Q: What does an ML model of the study of a defect (r²SCAN+rVV10, against HSE06's band edges) give for a scandium-on-silicon substitution in monoclinic SiSeS in P21/c, monoclinic (remark: further charges may be stable)?
A: The defect's formation energy in mid-gap, under the growth that favours it is 1.3 eV.

Q: What does ML-r²SCAN+rVV10 with HSE06 band edges give for a missing magnesium atom in orthorhombic BaMg2MnSe4 in Cmcm, orthorhombic (at the allowed chemical potentials that minimize its formation energy) (remark: further charges may be stable)?
A: The formation energy with Fermi level in mid gap is 0.2 eV.

Task: estimate the ML model of the study of a defect (r²SCAN, against HSE06's band edges) result for a gold interstitial in tetragonal GeSi3 in P-4m2, tetragonal (remark: further charges may be stable).
Answer: defect's formation energy in mid-gap, under the growth that favours it 2.5 eV

Q: What does ML-r²SCAN with HSE06 band edges give for Sb on Te's site in Y3InTe6 in C2/m (in the growth that favours it most) (remark: further charges may be stable)?
A: The formation energy with Fermi level in mid gap is 1.4 eV.